glassy Si<sub>0.59</sub>La<sub>0.31</sub>Sc<sub>0.1</sub>O<sub>0.95</sub>N<sub>0.56</sub> / ML-r2SCAN (remark: a learned potential made the glass) / formation energy: -2.5 eV/atom
BaSr<sub>2</sub>MnAlCu<sub>16</sub> (P4/mbm) / ML-r2SCAN / plasma energy: 3.7 eV
ZnO (10-10)/SrO (100) / ML-r2SCAN+rVV10 with HSE06 band edges / band offset VBM(ZnO) − VBM(SrO): -0.1 eV
Hf<sub>3</sub>As<sub>3</sub>Se (1 0 0) (I-43m) / ML-RPBE / RPBE ΔE<sub>ads</sub>(*H): 0.3 eV